These calculated values have been blurred a little, so none is exact.

For a Mg_Si-Liᵢ pair in α-quartz silica (remark: the host may rearrange around Mg_Si–Li_i(+2)), the (2+/1+) defect level above the top of the valence band expected from approximate r²SCAN is -0.09 eV.
Q: What is the approximate PBE0 (0/2−) defect level above the top of the valence band for a C_Al-Zr_Al pair in alpha-alumina (R3̄c) (remark: C_Al–Zr_Al(0) has rearranged away from the named sites; C_Al–Zr_Al(-2) has rearranged away from the named sites; the host may rearrange around C_Al–Zr_Al(-2))? A: 6.21 eV.
The (5+/3+) defect level above the top of the valence band for a N_O-Hᵢ pair in monoclinic gallium oxide (remark: N_O–H_i(+5) may not be converged), according to approximate r²SCAN, is 0.04 eV.
Density functional theory with approximate r²SCAN puts the (1−/2−) defect level above the top of the valence band for an O_F-V_Ca pair in fluorite calcium fluoride (remark: the host may rearrange around O_F–v_Ca(-1); O_F–v_Ca can rearrange into a lower defect) at about 2.81 eV.
With exchange and correlation described by approximate r²SCAN, the (1+/0) defect level above the top of the valence band for N on O's site next to Nb on Sn's site in rutile SnO2 (P42/mnm) is 0.6 eV.
Our approximate PBE0 estimate of the (1+/0) defect level above the top of the valence band for a Sc_Hf-Liᵢ pair in m-hafnium oxide is 0.84 eV.
The value we adopt for the approximate PBE0 (1+/0) defect level above the top of the valence band of a S_O-Fᵢ pair in α-quartz silica is 3.28 eV.
The approximate HSE06 prediction for the (1+/0) defect level above the top of the valence band of a Li_Be-Hᵢ pair in wurtzite beryllium oxide (P6₃mc) is -0.3 eV.
For the (2−/3−) defect level above the top of the valence band of a V_B center in cubic boron nitride (remark: v_B(-3) may not be converged), approximate r²SCAN yields 3.4 eV.
The approximate HSE06 data give the (1−/2−) defect level above the top of the valence band for a W_Hf-Hᵢ pair in ordered Hf₀.₅Zr₀.₅O₂ (Pc, ordered alloy structure) as 4.91 eV.
Our approximate HSE06 estimate of the (2+/1+) defect level above the top of the valence band for a F_O-Sr_Hf pair in ordered Hf₀.₅Zr₀.₅O₂ (Pc, ordered alloy structure) (remark: the host may rearrange around F_O–Sr_Hf(+2); the host may rearrange around F_O–Sr_Hf(+1)) is 0.79 eV.
This section concerns a V_Al center in rhombohedral lanthanum aluminate (R3̄c), whose (0/3−) defect level above the top of the valence band in approximate r²SCAN is about 0.08 eV.
Modelling an Y_Ti center in anatase (titanium dioxide) (remark: the host may rearrange around Y_Ti(+1)) with approximate HSE06, one finds that the (1+/0) defect level above the top of the valence band is about 1.17 eV.
The approximate HSE06 result for the (1+/0) defect level above the top of the valence band of a Pd_Si center in c-silicon is about 0.66 eV.
In approximate r²SCAN, the (0/1−) defect level above the top of the valence band associated with a C_N-Sc_Al pair in wurtzite aluminum nitride (P6₃mc) is about 1.63 eV.
The approximate HSE06 data give the (1+/0) defect level above the top of the valence band for an As_Ga-B_Ga pair in zinc-blende gallium arsenide (F4̄3m) as about 0.90 eV.
Our approximate PBE0 estimate of the (3+/1+) defect level above the top of the valence band for a C_O-F_O pair in bixbyite indium oxide (Ia3̄) is about 2.52 eV.
Evaluating the (2+/1+) defect level above the top of the valence band for an Al_Y-Hᵢ pair in cubic yttrium oxide (Ia3̄) with approximate r²SCAN gives about -0.15 eV.
